# Output of a DFT surrogate for real and hypothetical materials (not calculations)

Sr2Pb2HoCu3O8 [P21/c] was studied in ML-DFT-r2SCAN, where its m_h* equals 0.7 m0.

C10H16Br6In2P2 [Pm] was studied in ML-DFT-r2SCAN, where its electronic contribution to the dielectric constant from r2SCAN equals 2.9.

Within ML-r2SCAN on a learned potential's paths, migration of the C vacancy in titanium tantalum carbide (Ti7TaC8) [Fm-3m] (path: the easiest) is found to have an activation energy for migration of 4.4 eV.

Sr3(GaH4)3(GaO3) [Cmc21] was studied in ML-DFT-r2SCAN, where its m_h* equals 2.4 m0.

a La3Ru electrode on a-SiO2 was studied in ML-DFT-r2SCAN (remark: a learned potential made the glass), where its W_sep (unrelaxed) equals 2.5 J m⁻².

A neutral vacant La site in La6BSe6P3 [Cmcm] (at the La-rich extreme) was studied in ML-DFT-r2SCAN, where its E_form equals 6.9 eV.

Within ML-DFT-r2SCAN, VIr3 [I4/mmm] is found to have a bulk resistivity at room temperature of 13 μΩ-cm.

Within ML-DFT-r2SCAN, Sc6Al2CO [Fm-3m] is found to have a plasma frequency of 2.8 eV.

Within ML-DFT-r2SCAN, a (001) slab of GaGe5Pd4Ru5 [P-1] is found to have a DFT-r2SCAN adsorption energy of atomic carbon of 3.3 eV.

A neutral vacant Al site in Hf9Al9InNi15C2 [P-3m1] (at the Al-rich extreme) was studied in ML-DFT-r2SCAN, where its E_form equals 3.3 eV.

Within ML-r2SCAN+rVV10, Ca16Mn6Zn3Sb4Te19 [C2/c] is found to have a CBM effective mass of 0.8 m0.

Within ML-DFT-r2SCAN, a dilute O solute in W [Im-3m] is found to have an enthalpy of solution from the pure element of 1.2 eV.

A (110) slab of intermetallic Mg6AuPd [Fm-3m] was studied in ML-DFT-r2SCAN, where its work function φ equals 3.6 eV.

The (111) surface of TaNi4Zn [F-43m] was studied in ML-RPBE, where its RPBE-calculated chlorine adsorption energy ΔE_Cl* equals -1.4 eV.

In0.1875Al0.0625Ga0.75As0.4375P0.5625/ZnS0.125Se0.625Te0.25 on Si0.25Ge0.75(001) was studied in ML-HSE06 + spin-orbit coupling (remark: this method failed a lab check), where its conduction band lineup (ZnS0.125Se0.625Te0.25 measured from In0.1875Al0.0625Ga0.75As0.4375P0.5625) equals 0.0 eV.

A (110) slab of intermetallic CaMgSn2 [Cmcm] was studied in ML-DFT-r2SCAN, where its specific surface energy equals 0.5 J m⁻².